formula  space group  method  result
Y3OsO7  C2221, no. 20  ML-r2SCAN meta-GGA  highest lattice vibrational frequency 829 cm⁻¹
U2MnPb4W2O15  Cmme, no. 67  ML-r²SCAN+U  V/N 14.5 Å^3/atom